* calcium dichromate (CaCr2O7) (space group No. 4): ML-r2SCANh ΔHf -2.15 eV per atom